ZrAlCuGe2S6 (#2), copper-on-sulfur antisite by ML-DD-RSH-CAM (remark: further charges may be stable) => acceptor ionization energy (0/−) 1.48 eV